Within ML-r²SCAN+rVV10 with HSE06 band edges, Pm-3m NiAl(110) on R-3c NaNO3(10-14) (remark: this method failed a lab check) is found to have an electron barrier of 1.09 eV.
Within ML-r²SCAN+rVV10 with HSE06 band edges, a Cs(100) contact to AlSb(100), lattice match 2 (remark: this method failed a lab check) is found to have an electron barrier of 0.65 eV.
Within ML-r²SCAN+U, K4Sc2InFeO8 (space group P-1) is found to have an estimated band gap of 3.04 eV.
Within ML-HSE06 + spin-orbit coupling, the interface of GaAs<sub>0.3125</sub>Sb<sub>0.6875</sub> with InP (substrate: InAs(110)) (remark: this method failed a lab check) is found to have a hole barrier from the first layer into the second of 0.81 eV.
A single As ↔ Na site swap in orthorhombic NiWNa<sub>6</sub>As<sub>4</sub> (space group I222, No. 23) (charge: 0) was studied in ML-r2SCAN, where its energy to exchange two nearby atoms equals 2.36 eV.
Si<sub>0.71</sub>Sc<sub>0.29</sub>O<sub>1.86</sub> glass was studied in ML-r2SCAN (remark: a learned potential made the glass), where its static dielectric constant equals 6.55.
LiAu(IO3)4 (space group P1) was studied in ML-HSE06, where its estimated band gap equals 3.64 eV.
Within ML-r2SCAN, monoclinic UBa<sub>4</sub>N<sub>4</sub> (space group C2/m, No. 12) is found to have a formation energy of -1.02 eV/atom.
the interface of InAs<sub>0.875</sub>Sb<sub>0.125</sub> with In<sub>0.75</sub>Al<sub>0.0625</sub>Ga<sub>0.1875</sub>As<sub>0.8125</sub>Sb<sub>0.1875</sub> (substrate: GaSb(001)) was studied in ML-HSE06 + spin-orbit coupling (remark: this method failed a lab check), where its electron barrier from the first layer into the second equals 0.12 eV.
The (10-14) face of rhombohedral Zn<sub>2</sub>BaS<sub>3</sub> (space group R-3m, No. 166) was studied in ML-r2SCAN, where its surface energy equals 0.32 J/m2.
orthorhombic Hf<sub>4</sub>As<sub>4</sub>Ir<sub>3</sub>Pd (space group Amm2, No. 38) was studied in ML-r2SCAN, where its plasma frequency equals 2.65 eV.
Pr3Hf3Ag2P2F19 (space group P63/mmc) was studied in ML-r2SCAN, where its electronic permittivity equals 3.08.